Machine-learning estimates, not calculations

crystal, space group, system, functional, remark, transition level (2−/4−) above Ev [eV]
monoclinic HfO2, "P2_1/c, No. 14", F-N pair (F_i–N_i), ML-estimated HSE06 hybrid DFT, shallow levels aren't counted, 3.9